Learned estimates of DFT results:

Calculations on cubic CaS(100) covered by monoclinic As2Te3(100), lattice match 2 with ML-r2SCAN+rVV10 (remark: this method failed a lab check) yield a work of interfacial separation of 0.3 J/m².

Calculations on Zn migration by the interstitial mechanism in La2ZnSiO6 in R-3 (charge: 2, path: the easiest) with ML-r2SCAN on a learned potential's paths yield a barrier height for migration of 0.2 eV.

With ML-r2SCAN+rVV10 with HSE06 band edges, we obtain for R32 Ni3Se2(11-20) on F-43m BN(110) (remark: this method failed a lab check) a Schottky barrier height for electrons of 2.7 eV.

With ML-r2SCAN, we obtain for non-crystalline silicon yttrium tantalum oxynitride (Y/(Si+Y+Ta) = 0.31, Ta/(Si+Y+Ta) = 0.29, N/(N+O) = 0.29) (remark: a learned potential made the glass) a ΔEf of -2.6 eV per atom.

Calculations on the Zr4MnBi(101) surface in Pnma with ML-r2SCAN+rVV10 yield a surface energy per unit area of 1.5 J/m².

Calculations on Zr6MnV3Sb6 in I4/mcm with ML-r2SCAN yield a formation energy from the elements of -0.7 eV per atom.

With ML-r2SCAN, we obtain for Rb2IClF8 in Immm a predicted electronic band gap of 3.5 eV.

With ML-r2SCAN+rVV10, we obtain for a neutral vacant Zn site in ZnBr2 in I41/acd (Zn-rich conditions) a formation energy E_f of 4.3 eV.

With ML-HSE06, we obtain for substitutional vanadium on the Al site in AgMg2AlTe4 in I-42m (remark: further charges may be stable) an ε(+/0) − Ev of 0.0 eV.

With ML-r2SCAN+U and HSE06, we obtain for Gd2W4O15 in P21/c a high-frequency dielectric constant of 3.1.

With ML-r2SCAN, we obtain for LaSiBiO2F4 in R3m an εs of 18.

Calculations on ZnGaGeAs3 in C2221 with ML-HSE06 yield a predicted electronic band gap of 1.1 eV.

Calculations on substitutional Cr on the Mg site in MgF2 in P42/mnm with ML-r2SCAN with HSE06 band edges (remark: further charges may be stable) yield an ε(+/0) − Ev of 5.3 eV.

With ML-r2SCAN, we obtain for the (331) surface of Ga3AlP4 in P-43m an E_vac − E_VBM of 5.6 eV.

Calculations on Ag2InBTe4 in I-4 with ML-r2SCAN+rVV10 yield a predicted electronic band gap of 1.0 eV.

Calculations on CoAl5Mo3O18 in P321 with ML-r2SCAN yield a shear elastic modulus of 96 GPa.

With ML-r2SCAN+rVV10, we obtain for non-crystalline silicon boron yttrium oxynitride (B/(Si+B+Y) = 0.22, Y/(Si+B+Y) = 0.09, N/(N+O) = 0.33) (remark: a learned potential made the glass) an energy of formation of -2.3 eV per atom.

Calculations on fcc Au(100) on a tetragonal Ag2BaGeS4(100) substrate with ML-r2SCAN+rVV10 with HSE06 band edges (remark: this method failed a lab check) yield a Schottky barrier height for electrons of 1.2 eV.

With ML-r2SCAN with HSE06 band edges, we obtain for substitutional As on the Ge site in MgGe2O5 in P-1 (in the growth limit that most favours this defect) (remark: further charges may be stable) a midgap formation energy of 0.1 eV.

Calculations on Sr2LaScO5 in I422 (T = 300 K) with ML-r2SCAN yield a phonon thermal conductivity of the isotopically pure crystal of 2.2 W/m-K.

With ML-r2SCAN, we obtain for the Ni_In + In_Ni antisite pair in Y3NiIn3Ga2 in P-62m (charge: 0) a total energy change on exchanging the positions of two nearby atoms of 1.5 eV.

Calculations on Al4H8AgNO4S2 in P21/c with ML-r2SCAN+rVV10 yield a shear elastic modulus of 24 GPa.

Calculations on aramayoite (Ag3BiSb2S6) with ML-r2SCAN and HSE06 yield a high-frequency dielectric constant of 9.

Calculations on the Cs2MgH4(101) surface in I4/mmm with ML-r2SCAN+rVV10 yield a surface energy per unit area of 0.3 J/m².